Sr3Er4O9 (I4/mcm) by ML-HSE06 → electronic dielectric constant 3.56
In3BiO7 (Cmcm) by ML-r²SCAN → electronic dielectric permittivity ε_el (r2SCAN meta-GGA) 5.36
CaHf4O9 (I-4) by ML-r²SCAN → electronic dielectric constant 4.56
CsZnScTe3 (Cmcm) by ML-r²SCAN → electronic dielectric permittivity ε_el (r2SCAN meta-GGA) 6.90
Ra2Bi2O5 (R3c) by ML-HSE06, on the structure from r²SCAN+rVV10 → high-frequency dielectric constant (HSE06) 4.57
Sr2Sc2(La2O5)(LaO3)2 (P-1) by ML-r²SCAN0 → electronic dielectric constant 3.75
Ba5TiCuO10 (P6_3cm) by ML-HSE06 → electronic dielectric constant 4.43
C6H4CrErNO6 (P2_12_12_1) by ML-r²SCAN → electronic dielectric constant 3.10
HgZn3Te4 (Amm2) by ML-r²SCAN and r²SCAN+rVV10 → electronic dielectric constant 8.8
Li3Er2Nb2InO12 (Cm) by ML-r²SCAN and HSE06 → electronic dielectric constant 3.93
K3NaSrAsS30 (I-4) by ML-r²SCAN+rVV10 and HSE06 → electronic dielectric constant 4.22
Zr3GeO8 (Amm2) by ML-r²SCAN → electronic dielectric constant 4.78
LiCr(TeO3)2 (P-1) by ML-HSE06 → electronic dielectric constant 3.99
LaMnN2 (Pmmn) by ML-r²SCAN → electronic dielectric constant 11.7
CaMg4InBiP2O14 (P-3) by ML-r²SCAN → electronic dielectric constant 3.34
Fe2GeO5 (C2/c) by ML-HSE06 → electronic dielectric constant 4.78
Y11TcF36 (P1) by ML-HSE06 → electronic dielectric constant 2.47
HfSeTe (P3m1) by ML-HSE06 → electronic dielectric constant 10.8
GdFeVO4 (P1) by ML-HSE06 → electronic dielectric constant 5.26
ZrIBr (Cm) by ML-HSE06, on the structure from r²SCAN+D4 → high-frequency dielectric constant (HSE06) 8.9
BaCaV2O7 (Cc) by ML-r²SCAN → electronic dielectric permittivity ε_el (r2SCAN meta-GGA) 3.39
Sr3Ga2S6 (C2/c) by ML-r²SCAN → electronic dielectric permittivity ε_el (r2SCAN meta-GGA) 4.69
C4H6F4O2 (P2_1/c) by ML-r²SCAN and r²SCAN+rVV10 → electronic dielectric constant 2.13
SrMn5Nb4VNiO24 (P1) by ML-HSE06 → electronic dielectric constant 5.27